In place of calculations or measurements, all entries below give a machine-learned model's estimate of what the named method would yield. Some random noise has been added.

Entry for an interstitial hafnium atom paired with an interstitial tungsten atom in 3C-SiC (F-43m, No. 216): surrogate HSE06 binding energy of the complex (positive if bound) for neutral defects = about 3.47 eV.
Modelling an overlayer of Cr(110) on GeO$_2$(110) (rutile structure) with 2.8e14 atoms/cm² of Cl at the buried interface (remark: not checked against measurements) with surrogate r2SCAN, one finds that the work of separation is 0.1 J m-2.
The value we adopt for the surrogate HSE06 E_b (energy cost of separating the pair) for neutral pair from neutral constituents of Cu on Ge's site next to Ga on Ge's site in diamond-cubic Ge (Fd-3m) is about -0.01 eV.
The short answer is that the surrogate r²SCAN+rVV10 relaxed work of adhesion for Ag(111) deposited over 0.50 ML of Cl on TiN(001) (rock salt type) (remark: this method has passed no lab check, and failed one on pairs that react) is 1.1 J m-2.
[surrogate HSE06] The association energy for neutral pair from neutral constituents (isolated defects minus complex) for interstitial Na next to interstitial Nb in hexagonal La2O3 (P-3m1) is 1.0 eV.
For a layer of Sc(0001) on a substrate of Ta-terminated Ta$_2$B(001) (CuAl2 type) with C at 0.40 monolayer coverage sandwiched between them (remark: this method has passed no lab check, and failed one on pairs that react), the impurity-modified work of separation at the surrogate r²SCAN+rVV10 level of theory is 3.5 J m-2.
Next is a nearest-neighbor Mn_{i}–F_{i} pair in diamond cubic Si, where surrogate HSE06 puts the binding energy (positive if they attract) (between neutral defects) at about 0.84 eV.
The table lists the surrogate HSE06 interstitial-to-cluster binding energy for diamond cubic Si containing an interstitial Sc atom attached to a dopant-vacancy complex of composition Zn2V (remark: all defects neutral) as about 3.57 eV.
